# A fitted model's guesses for materials that may not exist

| crystal | space group | functional | hole effective mass m_p* [m_0] |
|---|---|---|---|
| orthorhombic Zn₂CdS₃ | Cmc2₁, orthorhombic | ML-r²SCAN | 1.1 |